Approximate values from a learned model for possibly hypothetical materials (not calculations).

Ba3Ge2B6O16 (P21/c, no. 14), evaluated at temperature T = 300 K; ML-r2SCAN; isotopically pure lattice thermal conductivity 2.23 W/(m K)
Ra2RuH6 (Fm-3m); ML-r2SCAN; electronic permittivity by r2SCAN 4.24
Gd3Tl2SnAu3S9 (P63, no. 173), evaluated at temperature T = 300 K; ML-r2SCAN; isotopically pure lattice thermal conductivity 0.47 W/(m K)
SrSnO3/SrHfO3 heterostructure, (001) orientation, at the in-plane lattice constant of BiAl0.25Sc0.75O3; an ML model of a dielectric-dependent hybrid+SOC (remark: this method failed a lab check); hole barrier from the first layer into the second -0.27 eV
Fm-3m MgO (100)/P-3m1 MgCl2 (0001) heterostructure; ML-r2SCAN+rVV10 with HSE06 band edges; valence offset (film less substrate) 2.90 eV
Cu8Ag (P-1, no. 2); ML-r2SCAN; bulk modulus 152 GPa
Zn (0001)/ML ZrSe3 contact; ML-r2SCAN+rVV10 with HSE06 band edges (remark: this method failed a lab check); electron barrier 0.40 eV
MgBeS2 (P3m1, no. 156), Be/Mg site exchange, charge: 0; ML-r2SCAN; energy to exchange two nearby atoms -0.24 eV